Estimated by a model fitted to DFT

alpha-quartz GeO2, Cd_Ge–Ga_O complex / surrogate HSE06 (remark: shallow levels aren't counted) / (-1/-2) defect level above the top of the valence band: 5.12 eV